# Output of a DFT surrogate for possibly hypothetical materials

1. Pnma NiSi(001) on Pnma SnS(100): ML-r²SCAN+rVV10 (remark: this method failed a lab check) interface separation energy 0.97 J/m²
2. K$_2$Se$_3$(010) (Cmc2$_1$) on CdZnTe$_2$(100) (P-4m2) [zincblende (110)]: ML-r²SCAN+rVV10 (remark: this method failed a lab check) interface separation energy 0.39 J/m²
3. Os(10-11) (P6$_3$/mmc) on CuInSe$_2$(110) (I-42d): ML-r²SCAN+rVV10 (remark: this method failed a lab check) interface separation energy 2.48 J/m²
4. Nb$_3$Pt(110) (Pm-3n) on AlNbO$_4$(110) (C2/m): ML-r²SCAN+rVV10 (remark: this method failed a lab check) interface separation energy 2.33 J/m²
5. SiS2 (010) [Ibam] on Tl2PtCl6 (110) [Fm-3m]: ML-r²SCAN+rVV10 (remark: this method failed a lab check) interface separation energy 0.17 J/m²
6. Sn(110) (I4$_1$/amd) on SnO$_2$(100) (P4$_2$/mnm), lattice match 3: ML-r²SCAN+rVV10 (remark: this method failed a lab check) interface separation energy 1.05 J/m²
7. NdCd(110) (Pm-3m) on Ac(110) (Fm-3m): ML-r²SCAN+rVV10 (remark: this method failed a lab check) interface separation energy 1.52 J/m²
8. Sn(101) (I4$_1$/amd) on Bi$_2$TeO$_6$(111) (Cmce): ML-r²SCAN+rVV10 (remark: this method failed a lab check) interface separation energy 1.30 J/m²